Machine-learning estimates, not calculations

ML-r2SCAN+rVV10 predicts that P63/mmc TaS2(0001) on P-3m1 SrZn2P2(0001) (remark: this method failed a lab check: work of separation) has a work of separation (WoS) of 0.55 J/m^2.

ML-r2SCAN+rVV10 gives P3121 Te(10-10) on Fm-3m KH(100) a work of separation (WoS) of 0.34 J/m^2.